{"compound": "Cu1 S6 Tc4 Te2", "space_group": "P63mc, no. 186", "method": "ML-r2SCAN meta-GGA", "predicted bandgap [eV]": 0.03}
{"compound": "Sb1 Sc5 Te5", "space_group": "C2/m, no. 12", "method": "ML-r2SCAN meta-GGA", "predicted bandgap [eV]": 0.00}
{"compound": "a-In0.7Ba0.3O0.98N0.25/4H-SiC", "method": "ML-r2SCAN with hybrid band edges", "remark": "a learned potential made the glass; this method failed a lab check", "electron injection barrier [eV]": -1.80}
{"compound": "RuO2 (110)/1L WSe2", "method": "ML-r2SCAN+rVV10", "unrelaxed work of separation W_sep [J/m²]": 0.42}
{"compound": "Ti4NbRh5", "space_group": "P4/mmm", "method": "ML-r2SCAN meta-GGA", "plasma frequency [eV]": 4.54}
{"compound": "Au (100)/1L HfS2", "method": "ML-r2SCAN+rVV10 with HSE06 band edges", "remark": "this method failed a lab check", "n-type SBH [eV]": 0.33}
{"compound": "Hf1 Se1", "space_group": "Fm-3m, no. 225", "method": "ML-r2SCAN meta-GGA", "bulk modulus K [GPa]": 125}
{"compound": "Pd2InSe", "space_group": "P-6m2", "method": "ML-r2SCAN meta-GGA", "bulk modulus K [GPa]": 108}